Surrogate-model predictions

{"formula": "film of hexagonal Ta4AlC3 (0001) on tetragonal Mo2B (211)", "xc": "ML-r2SCAN+rVV10", "W_sep [J/m2]": 5.52}
{"formula": "Fm-3m HfB12(111) on P-6m2 InSe(0001)", "xc": "ML-r2SCAN+rVV10", "remark": "this method failed a lab check: work of separation", "W_sep [J/m2]": 0.4}
{"formula": "film of hexagonal NiSb (10-11) on cubic PbTe (110)", "xc": "ML-r2SCAN+rVV10", "remark": "this method failed a lab check: work of separation", "W_sep [J/m2]": 1.18}
{"formula": "film of bcc Cr (111) on hexagonal WS2 (0001)", "xc": "ML-r2SCAN+rVV10", "remark": "this method failed a lab check: work of separation", "W_sep [J/m2]": 1.12}